Machine-learning estimates, not calculations

With ML-estimated r2SCAN+rVV10, we obtain for hexagonal ZnO(11-20) with an orthorhombic Na3AgO2(001) overlayer a work of separation of 1.33 J/m².